Surrogate-model predictions for known or invented materials (not first-principles results).

ML-r²SCAN+rVV10 run on ZrVO4 [C2/m] finished: mean atomic volume = 12.9 Å^3/atom
ML-r2SCAN run on In21Ni8Au3 [I4/mmm] finished: volume magnetization μ0M = 0.019 T
ML-r²SCAN+rVV10 run on ZrAlMoS5 [Pbca] finished: vibrational contribution to the free energy at 200 K = 32.8 meV per atom
ML-r2SCAN run on Cu2HgSiS4 [I-42m], at 300 K finished: lattice thermal conductivity κL for 100 nm grains = 0.94 W m-1 K-1
ML-r2SCAN run on HfSc3In2C2 [P3m1] finished: interband contribution to ε2 at 2 eV = 15.1
ML-r2SCAN run on SrTi5PbO5 [P2/m] finished: solar absorptance αs (opaque) = 55.4 %
ML-r2SCAN run on Sc2CS [P63/mmc] finished: minimum lattice contribution to the thermal conductivity = 1.71 W m-1 K-1
ML-r2SCAN run on LiB2NbO6 [P21/c] finished: conduction-band Fröhlich electron–phonon coupling constant = 5.1